film of tetragonal PdHg(101) on hexagonal Ru(0001)
functional: ML-r²SCAN+rVV10
remark: this method failed a lab check
interfacial work of separation: 3.28 J m⁻²

AlAs0.3125P0.6875/In0.375Ga0.625As on InP(001)
functional: ML-HSE06+SOC
remark: this method failed a lab check
hole barrier from AlAs₀.₃₁₂₅P₀.₆₈₇₅ into In₀.₃₇₅Ga₀.₆₂₅As: -0.57 eV